{"compound": "GaAs1−xPx (x = 0.25)–GaAs heterointerface (substrate: Al0.75Ga0.25P(001))", "method": "ML-HSE06+SOC", "remark": "this method failed a lab check", "valence band lineup (first layer measured from the second layer) [eV]": -0.2}
{"compound": "GaAs0.1875Sb0.8125/InAs0.375P0.625 on GaSb(001)", "method": "ML-HSE06+SOC", "remark": "this method failed a lab check", "valence band lineup (first layer measured from the second layer) [eV]": 0.7}
{"compound": "HgxCd1−xSe (x = 0.375)–MgSe heterointerface (substrate: GaSb(001))", "method": "ML-HSE06+SOC", "remark": "this method failed a lab check", "valence band lineup (first layer measured from the second layer) [eV]": 0.9}
{"compound": "ZnxCd1−xS (x = 0.5625)–InAs1−xPx (x = 0.625) heterointerface (substrate: GaAs(001))", "method": "ML-HSE06+SOC", "remark": "this method failed a lab check", "valence band lineup (first layer measured from the second layer) [eV]": -1.4}
{"compound": "Al0.1875Ga0.8125As0.6875Sb0.3125–ZnxCd1−xS (x = 0.625) heterointerface (substrate: In0.375Al0.625As(001))", "method": "ML-HSE06+SOC", "remark": "this method failed a lab check", "valence band lineup (first layer measured from the second layer) [eV]": 1.5}
{"compound": "AlxGa1−xAs (x = 0.5625)–CdS1−xSex (x = 0.375) heterointerface (substrate: GaAs(001))", "method": "ML-HSE06+SOC", "remark": "this method failed a lab check", "valence band lineup (first layer measured from the second layer) [eV]": 0.8}
{"compound": "InxGa1−xP (x = 0.875)–Al0.6875Ga0.3125As0.8125Sb0.1875 heterointerface (substrate: GaAs(110))", "method": "ML-HSE06+SOC", "remark": "this method failed a lab check", "valence band lineup (first layer measured from the second layer) [eV]": -0.3}
{"compound": "GaP/GaAs0.375P0.625 on GaAs(110)", "method": "ML-HSE06+SOC", "remark": "this method failed a lab check", "valence band lineup (first layer measured from the second layer) [eV]": -0.1}
{"compound": "InP–InxGa1−xP (x = 0.5625) heterointerface (substrate: AlP(110))", "method": "ML-HSE06+SOC", "remark": "this method failed a lab check", "valence band lineup (first layer measured from the second layer) [eV]": 0.2}
{"compound": "In0.5625Al0.0625Ga0.375As–InAs1−xPx (x = 0.1875) heterointerface (substrate: In0.25Al0.75As(001))", "method": "ML-HSE06+SOC", "remark": "this method failed a lab check", "valence band lineup (first layer measured from the second layer) [eV]": -0.1}
{"compound": "AlAs1−xPx (x = 0.1875)–In0.0625Al0.625Ga0.3125As heterointerface (substrate: AlAs0.8125P0.1875(110))", "method": "ML-HSE06+SOC", "remark": "this method failed a lab check", "valence band lineup (first layer measured from the second layer) [eV]": -0.4}
{"compound": "InxAl1−xAs (x = 0.3125)–In0.5Al0.25Ga0.25P heterointerface (substrate: In0.125Al0.875As(001))", "method": "ML-HSE06+SOC", "remark": "this method failed a lab check", "valence band lineup (first layer measured from the second layer) [eV]": 0.3}
{"compound": "InxGa1−xAs (x = 0.625)–Hg0.375Zn0.0625Mg0.5625Se heterointerface (substrate: Cd0.375Mg0.625Se(001))", "method": "ML-HSE06+SOC", "remark": "this method failed a lab check", "valence band lineup (first layer measured from the second layer) [eV]": 0.9}
{"compound": "In0.25Ga0.75As0.75Sb0.25–In0.25Al0.3125Ga0.4375Sb heterointerface (substrate: InAs(001))", "method": "ML-HSE06+SOC", "remark": "this method failed a lab check", "valence band lineup (first layer measured from the second layer) [eV]": -0.2}
{"compound": "HgxCd1−xSe (x = 0.3125)–MgS1−xSex (x = 0.9375) heterointerface (substrate: In0.75Al0.25As(001))", "method": "ML-HSE06+SOC", "remark": "this method failed a lab check", "valence band lineup (first layer measured from the second layer) [eV]": 1.0}
{"compound": "GaAs0.5Sb0.5/AlAs0.5625Sb0.4375 on Al0.5Ga0.5P(110)", "method": "ML-HSE06+SOC", "remark": "this method failed a lab check", "valence band lineup (first layer measured from the second layer) [eV]": 0.5}
{"compound": "ZnxCd1−xSe (x = 0.5625)–Zn0.4375Cd0.3125Mg0.25S0.1875Se0.8125 heterointerface (substrate: InP(001))", "method": "ML-HSE06+SOC", "remark": "this method failed a lab check", "valence band lineup (first layer measured from the second layer) [eV]": 0.2}
{"compound": "InAs–InxGa1−xSb (x = 0.25) heterointerface (substrate: InAs0.9375Sb0.0625(001))", "method": "ML-HSE06+SOC", "remark": "this method failed a lab check", "valence band lineup (first layer measured from the second layer) [eV]": -0.7}
{"compound": "GaAs1−xPx (x = 0.3125)–InxAl1−xP (x = 0.625) heterointerface (substrate: AlAs(001))", "method": "ML-HSE06+SOC", "remark": "this method failed a lab check", "valence band lineup (first layer measured from the second layer) [eV]": 0.6}
{"compound": "In0.75Al0.25As/In0.625Al0.25Ga0.125As0.5P0.5 on InAs(001)", "method": "ML-HSE06+SOC", "remark": "this method failed a lab check", "valence band lineup (first layer measured from the second layer) [eV]": 0.0}
{"compound": "ZnxCd1−xS (x = 0.4375)–ZnS0.3125Se0.4375Te0.25 heterointerface (substrate: Zn0.625Cd0.375Se(001))", "method": "ML-HSE06+SOC", "remark": "this method failed a lab check", "valence band lineup (first layer measured from the second layer) [eV]": -0.9}
{"compound": "GaSb–CdS1−xSex (x = 0.4375) heterointerface (substrate: AlAs0.55Sb0.45(001))", "method": "ML-HSE06+SOC", "remark": "this method failed a lab check", "valence band lineup (first layer measured from the second layer) [eV]": 1.8}
{"compound": "In0.6875Ga0.3125As/Si on InP(001)", "method": "ML-HSE06+SOC", "remark": "this method failed a lab check", "valence band lineup (first layer measured from the second layer) [eV]": 0.0}
{"compound": "Al0.1875Ga0.8125N/In0.3125Al0.1875Ga0.5N on GaN(0001)", "method": "ML-HSE06+SOC", "remark": "this method failed a lab check", "valence band lineup (first layer measured from the second layer) [eV]": -0.3}
{"compound": "Si1−xGex (x = 0.15625)–Si1−xGex (x = 0.8125) heterointerface (substrate: Ge(110))", "method": "ML-HSE06+SOC", "remark": "this method failed a lab check", "valence band lineup (first layer measured from the second layer) [eV]": -0.4}
{"compound": "AlAs1−xSbx (x = 0.125)–AlxGa1−xAs (x = 0.625) heterointerface (substrate: GaAs(001))", "method": "ML-HSE06+SOC", "remark": "this method failed a lab check", "valence band lineup (first layer measured from the second layer) [eV]": 0.1}
{"compound": "InAs–MgS1−xSex (x = 0.5) heterointerface (substrate: GaSb(001))", "method": "ML-HSE06+SOC", "remark": "this method failed a lab check", "valence band lineup (first layer measured from the second layer) [eV]": 1.7}
{"compound": "In0.0625Al0.5625Ga0.375N–AlxGa1−xN (x = 0.3125) heterointerface (substrate: GaN(0001))", "method": "ML-HSE06+SOC", "remark": "this method failed a lab check", "valence band lineup (first layer measured from the second layer) [eV]": -0.1}
{"compound": "GaAs1−xPx (x = 0.125)–ZnSe heterointerface (substrate: GaAs(001))", "method": "ML-HSE06+SOC", "remark": "this method failed a lab check", "valence band lineup (first layer measured from the second layer) [eV]": 0.9}
{"compound": "In0.5625Al0.1875Ga0.25As–In0.375Al0.625As0.75Sb0.25 heterointerface (substrate: InP(001))", "method": "ML-HSE06+SOC", "remark": "this method failed a lab check", "valence band lineup (first layer measured from the second layer) [eV]": -0.1}
{"compound": "AlxGa1−xAs (x = 0.4375)–InAs1−xPx (x = 0.8125) heterointerface (substrate: GaAs(001))", "method": "ML-HSE06+SOC", "remark": "this method failed a lab check", "valence band lineup (first layer measured from the second layer) [eV]": -0.1}
{"compound": "GaAs1−xSbx (x = 0.6875)–MgS heterointerface (substrate: InP(110))", "method": "ML-HSE06+SOC", "remark": "this method failed a lab check", "valence band lineup (first layer measured from the second layer) [eV]": 2.5}